# Output of a DFT surrogate for known or invented materials

When Er(101̄0)/NiSi(001) is calculated with ML-r2SCAN+rVV10 (remark: this method failed a lab check), the W_sep is 3.8 J/m².
We ran ML-DFT-PBEsol on Ba21Y14Fe3Ge22 (Cmcm) and found that its estimated VBM–CBM gap is 0.0 eV.
When Ca7Ga16CoNi2Ru14 (P321) is calculated with ML-DFT-r2SCAN, the plasma frequency ωp is 2.5 eV.
We ran ML-r2SCAN+rVV10 with HSE06 band edges on Mg on In's site in Ag2In2Te3S (C2) (in the growth that favours it most) (remark: further charges may be stable) and found that its defect formation energy at mid-gap is 0.8 eV.
When Pd₇GaAl₂Hf (P6̄2m, hexagonal) is calculated with ML-DFT-r2SCAN, the E_form is -0.8 eV/atom.
When Sb incorporated on the Ge sublattice in Ge₂S₃F (R3, rhombohedral) is calculated with an ML model of the study of a defect (r2SCAN+rVV10, against HSE06's band edges) (remark: further charges may be stable), the formation energy of the defect with the Fermi level at mid-gap, under growth conditions that favour it is 1.1 eV.
When Ba₃GaN₂ (P6₃/mmc, hexagonal) is calculated with ML-DFT-HSE06, the estimated VBM–CBM gap is 0.0 eV.
We ran ML-DFT-r2SCAN on MoTaAs (P6̄2m, hexagonal) and found that its plasma frequency ωp is 3.0 eV.
When V₂SrO₆ (Pnma, orthorhombic) is calculated with ML-DFT-r2SCAN, the static dielectric constant is 16.
When the (0 1 0) face of ZnBa₂Si₂O₇ (C2/c, monoclinic) (from the bulk band edges) is calculated with ML-DFT-HSE06, the ionization potential is 4.6 eV.
We ran ML-r2SCAN+rVV10 on bilayer Rh2NiSe4 (remark: this method failed a lab check) and found that its work of separation W_sep is 0.48 J/m².
We ran ML-DFT-r2SCAN on Nb₅Hf₁₄Cs₇Sb₁₄N₁₁ (P3̄, trigonal) and found that its bulk resistivity at room temperature is 54 μΩ·cm.
When the (0 0 1) face of CaBrF (P2₁2₁2₁, orthorhombic) is calculated with ML-DFT-r2SCAN, the surface energy σ is 0.3 J/m².
We ran ML-HSE06 + spin-orbit coupling on AlAs₀.₇₅Sb₀.₂₅/In₀.₆₂₅Al₀.₃₇₅P, strained to Ge (110) (remark: this method failed a lab check) and found that its valence band discontinuity ΔEv (positive if higher in AlAs₀.₇₅Sb₀.₂₅) is 0.6 eV.
When the (4 0 3̄) face of Au₂Pt (C2/m, monoclinic) is calculated with ML-r2SCAN+rVV10, the work function is 5.5 eV.
When Cu₂NiLa₂ (I4/mmm, tetragonal) is calculated with ML-DFT-PBEsol, the bulk resistivity at room temperature is 40 μΩ·cm.
When C₆H₁₁Cl₁₃Br₂Zn₆ (C2, monoclinic) is calculated with ML-r2SCAN+rVV10, the conduction-band effective mass is 0.8 mₑ.
We ran ML-r2SCAN+rVV10 with HSE06 band edges on Ca₂PI(0001) on a CaCrO₄(101) substrate and found that its valence band discontinuity ΔEv (positive if higher in Ca₂PI) is 1.9 eV.
When the Cr(110)/Pb-terminated PbTiO₃(100) interface is calculated with ML-r2SCAN+rVV10 with HSE06 band edges, the electron barrier height is 0.6 eV.
We ran ML-r2SCAN with HSE06 band edges on Ti incorporated on the Ta sublattice in TaGaSr₂O₆ (I4/m, tetragonal) (in the growth that favours it most) (remark: further charges may be stable) and found that its defect formation energy at mid-gap is -0.7 eV.
We ran ML-DFT-r2SCAN on Ti in Ni at 650 K and found that its GB segregation free energy is -0.4 eV.
We ran ML-r2SCAN+rVV10 on the (0 0 1) face of HfNa₂Se₃ (C2/m, monoclinic) and found that its ionization potential is 3.4 eV.
When AlGaAs₂(100) [zincblende (110)]/CoSi₂(111) is calculated with ML-r2SCAN+rVV10 (remark: this method failed a lab check), the W_sep is 1.7 J/m².
When β-Al₁.₅In₀.₅O₃/β-Al₀.₅Ga₁.₅O₃, strained to β-Al₁.₂₅Ga₀.₇₅O₃ (010) is calculated with an ML model of a dielectric-dependent hybrid + spin-orbit coupling (remark: this method failed a lab check), the conduction band discontinuity ΔEc (positive if higher in β-Al₀.₅Ga₁.₅O₃) is -0.2 eV.